Surrogate-model predictions

Calculations on a Ru$_7$B$_3$(11$\bar{2}$0) [P6$_3$mc]/Pt(110) [Fm$\bar{3}$m] junction with ML-predicted r2SCAN+rVV10 yield an interfacial work of separation of 4.5 J m-2.
With ML-predicted r2SCAN+rVV10, we obtain for a VP(10$\bar{1}$0) [P6$_3$/mmc]/TiTc(110) [Pm$\bar{3}$m] junction an interfacial work of separation of 4 J m-2.
Calculations on the Ga(010)–O-terminated PdCoO$_2$(0001) (delafossite type) interface with ML-predicted r2SCAN+rVV10 (remark: this method has passed no lab check, and failed one on pairs that react) yield an interfacial work of separation of 3.2 J m-2.
With ML-predicted r2SCAN+rVV10, we obtain for P63/mcm Y5Si3(10-10) on Fm-3m ZrO2(110) (remark: this method failed a lab check: work of separation) an interfacial work of separation of 2.8 J m-2.